Estimates, from a fitted model

Columns: ML-estimated thermal conductivity [W/(m K)]; ML-estimated Debye temperature [K]; ML-estimated shear modulus μ [GPa]; ML-estimated bulk modulus [GPa]; ML-estimated highest phonon frequency [cm⁻¹]
KHgBrCl₂: 0.400, 140, 8.3, 20, 280
Ag₂I₃K (#62): 0.181, 100, 5.6, 13, 150
K₄PbCl₆ (#167): 0.67, 180, 8.3, 16, 206
Rb₀.₁Na₀.₉Br: 1.64, 210, 10.7, 19, 156
Sb₀.₈₄Ti₀.₁₆Se₂: 0.80, 180, 15.0, 30, 284
Sc₂Ti₂O₇: 3.24, 660, 96, 200, 818
MoSiO₄: 9.6, 660, 97, 170, 1004
K₂HgS₂: 1.18, 170, 10.2, 21, 337